These calculated values have been blurred a little, so none is exact.

For reference, the approximate HSE06 binding energy (positive if they attract) (between neutral defects) for the N_B–N_B complex in hexagonal boron nitride is 0.2 eV.
The binding energy (positive if they attract) (between neutral defects) obtained with approximate HSE06 for the V_O–Al_Ga complex in β-gallium sesquioxide (C2/m, No. 12) is about -0.06 eV.
In the case of the Crᵢ–Ga_Si complex in elemental silicon-I, the binding energy (positive if they attract) (between neutral defects) from approximate HSE06 is about 2.0 eV.
For reference, the approximate HSE06 binding energy (positive if they attract) (between neutral defects) for Be on Si's site next to Mg on Si's site in 4H-SiC (P63mc) is 1.0 eV.
For the Zr_Hf–Si_Hf complex in baddeleyite-type hafnium(IV) oxide, we find the approximate HSE06 binding energy (positive if they attract) (between neutral defects) to be 0.1 eV.
The approximate HSE06 data give the binding energy (positive if they attract) (between neutral defects) for the V_Ga–S_O complex in beta-gallium sesquioxide (remark: S_O–v_Ga can rearrange into a lower defect; v_Ga can rearrange into a lower defect) as about 3.90 eV.
Based on approximate HSE06, the binding energy (positive if they attract) (between neutral defects) for Ta on Hf's site next to interstitial H in monoclinic HfO2 (P21/c) is estimated at about 2.2 eV.
The entry for the Mg_Al–Hf_Al complex in theta-aluminum(III) oxide records the approximate HSE06 binding energy (positive if they attract) (between neutral defects) as about 6.1 eV.
The approximate HSE06 value of the binding energy (positive if they attract) (between neutral defects) for the V_O–N_O complex in monoclinic hafnium zirconate (HfZrO₄) (Pc, No. 7, alloy with ordered site occupancy) (remark: a level of N_O–v_O may be missing) is about 3.12 eV.
In this work, the binding energy (positive if they attract) (between neutral defects) for Al on Ga's site next to S on N's site in wurtzite GaN (P63mc) at the approximate HSE06 level is about 0.3 eV.
With approximate HSE06, the binding energy (positive if they attract) (between neutral defects) for Cl on S's site next to a vacancy of S in zinc-blende ZnS (F-43m) (remark: the host may rearrange around Cl_S–v_S(0)) is 0.96 eV.
For the S_Ge–As_Ge complex in diamond-cubic germanium (Fd3̄m, No. 227), the binding energy (positive if they attract) (between neutral defects) at the approximate HSE06 level of theory is 1.4 eV.
In approximate HSE06, the binding energy (positive if they attract) (between neutral defects) associated with the Lu_Hf–Ba_Hf complex in m-hafnium(IV) oxide (remark: the host may rearrange around Ba_Hf–Lu_Hf(0); the host may rearrange around Ba_Hf(0)) is about 0.63 eV.
Note that the approximate HSE06 binding energy (positive if they attract) (between neutral defects) for the P_N–Be_Ga complex in hexagonal gallium mononitride (remark: Be_Ga–P_N can rearrange into a lower defect) is about 1.6 eV.
At the approximate HSE06 level, the binding energy (positive if they attract) (between neutral defects) for the W_Hf–Mg_Hf complex in monoclinic hafnium(IV) oxide is 4.53 eV.
